Estimates, from a fitted model

# ML-estimated band gap [eV]; ML-estimated relative permittivity; ML-estimated Debye temperature [K]; ML-estimated thermal conductivity [W/(m K)]; ML-estimated heat of formation [eV/atom]
CsZn4Ga5Se12 | 2.51 9.7 224 1.53 -0.87
Ba3Y2(AsO4)4 | 4.90 11.5 361 1.95 -2.66
ordered MgGe0.5Si0.5As2 | 1.69 11.7 308 6.8 -0.36
Cs2ZnSn3Te8 | 1.16 10.9 129 0.481 -0.54
Lu0.42Pr0.58VO4 | 3.41 11.6 389 5.7 -3.13
Ru0.92Tc0.08O2 | 0.58 16.9 550 17.3 -1.13
Cs2GeS3 | 3.29 7.2 145 0.79 -1.18
C4Rb19K19Cd7N4Se19 | 1.90 8.6 158 0.63 -0.86
Ba1.46Sr0.54ZnWO6 | 3.62 24.8 351 2.23 -2.72
La2MgPO6 | 5.57 19.0 487 4.25 -3.45
RuSe1.99S0.01 | 0.87 19.8 406 10.2 -0.57
Yb2Sm2CdIn2Se10 | 1.39 17.3 207 0.87 -1.49
Cs2SnBr2.2F3.8 | 3.93 6.3 138 0.82 -2.40
Ta2Li16N8O | 3.50 12.6 601 3.54 -1.03
Li0.1Ag0.9PSe2 | 1.92 12.2 164 0.74 -0.18
MgGaInSe4 | 2.58 9.3 220 1.79 -0.92
Ga0.69AgAs0.31O2 | 2.55 10.7 306 1.23 -1.30
Cd3AsS4I | 2.47 13.1 193 0.69 -0.55
C1.5Ir4.5H4S4 | 1.94 10.6 252 6.4 -0.18
Na2Sc2As2Se9 | 1.53 15.0 199 1.01 -0.95
KYSe2 | 3.27 10.7 256 3.20 -2.02
Ba2GdInS5 | 2.90 15.4 246 0.99 -1.98
Ga2BP3O12 | 6.95 5.5 475 3.30 -2.50
GeIn4Sb2Se | 0.29 17.2 205 2.90 -0.21